# A fitted model's guesses for possibly hypothetical materials

[ML-r2SCAN] GdGa3(BO3)4 [No. 155], at 300 kelvin: thermal-conductivity-weighted median phonon lifetime = 4.6 ps
[ML-r2SCAN] AuRhS4 [P2/m], at 300 K: thermal-conductivity-weighted median phonon lifetime = 40.3 ps
[ML-r2SCAN] Ba4CoGa2S6F4 [No. 64], at 300 kelvin: thermal-conductivity-weighted median phonon lifetime = 12.9 ps
[ML-r2SCAN] Zr4Ti4Ge4Ir3Au [No. 1], at 300 kelvin: thermal-conductivity-weighted median phonon lifetime = 21.6 ps
[ML-r2SCAN+U] Cs3Mo4O4(PO4)3 [P1], at 300 K: thermal-conductivity-weighted median phonon lifetime = 5.7 ps
[ML-r2SCAN] InAm2SbO7 [No. 74], at 300 kelvin: thermal-conductivity-weighted median phonon lifetime = 17.3 ps
[ML-r2SCAN] Ca2UO5 [No. 15], at 300 kelvin: thermal-conductivity-weighted median phonon lifetime = 6.6 ps
[ML-r2SCAN+U] BaNiO3 [No. 166], at 300 kelvin: thermal-conductivity-weighted median phonon lifetime = 8.2 ps